a film of Cu3Au (111) on Mo-terminated MoB2 (0001) was studied in ML-r2SCAN+rVV10 (remark: this method failed a lab check), where its work of separation equals 3.90 J/m². Within ML-PBEsol, Rh5Se4 (P21/c) is found to have a resistivity at 300 K of 56 μΩ cm. Within ML-HSE06 + spin-orbit coupling, In0.25Al0.75N/Al0.9375Ga0.0625N on GaN(0001) (remark: this method failed a lab check) is found to have a hole barrier from the first layer into the second of 0.31 eV. A (110)-oriented surface of As1 N4 Y3 (I-43m) was studied in ML-r2SCAN, where its ionization potential equals 3.37 eV. amorphous Sn62Zn19Si13La6 oxide was studied in ML-r2SCAN (remark: a learned potential made the glass), where its static dielectric constant equals 13.8. Within ML-HSE06 + spin-orbit coupling, the Ge0.15625Si0.84375–MgTe0.125S0.875 heterointerface (substrate: Si0.84375Ge0.15625(001)) (remark: this method failed a lab check) is found to have an electron barrier from the first layer into the second of 0.50 eV. Mn2 S10 Te5 (P-1) (temperature: 300 K) was studied in ML-r2SCAN+rVV10, where its isotopically pure lattice thermal conductivity equals 1.14 W/(m K). Within ML-r2SCAN with HSE06 band edges, hydrogen in an interstitial position (H_i) in moëloite (Pb6Sb6S17) (in the growth limit that most favours this defect) (remark: further charges may be stable) is found to have a formation energy with Fermi level in mid gap of 0.68 eV.